To the reader: each result here is what a machine-learned model estimates the named functional would give, not a calculation or measurement. Some random noise has been added.

Checked the ML-HSE06 binding energy (positive if they attract) (between neutral defects) for strontium incorporated on the zirconium sublattice next to the zinc interstitial in monoclinic zirconia and got 5.6 eV.
If you need the E_b (neutral pair from neutral constituents, positive = bound) for H in an interstitial position adjacent to Zn on a lattice site (H_i–Zn_C) in C (carbon) (Fd-3m, #227), ML-HSE06 gives 4.3 eV.
Modelling a complex of a substitutional bismuth impurity at the oxygen site and a substitutional nitrogen impurity at the oxygen site in tetragonal SrTiO₃ with ML-HSE06, one finds that the pairing energy (neutral pair from neutral constituents, positive if bound) is about 1.04 eV.
Here the association energy (energy released on pairing, with all species neutral) for one Co atom adsorbed on the sheet and the S-on-Se substitution side by side in monolayer WSe₂ is given by ML-HSE06 as about 1.0 eV.
Within the ML-HSE06 approximation, the E$_{bind}$ for neutral pair from neutral constituents (positive means attraction) for a substitutional Nb impurity at the Hf site neighboring an interstitial B atom (Nb$_\text{Hf}$–B$_\text{i}$) in monoclinic HfO$_2$ (P2$_1$/c) takes the value 0.3 eV.
ML-HSE06 predicts the association energy for neutral pair from neutral constituents (energy cost of separating the pair) for Ge on Ce's site next to Sb on Ce's site in ceria (CeO2) (Fm-3m) to be about 0.7 eV.
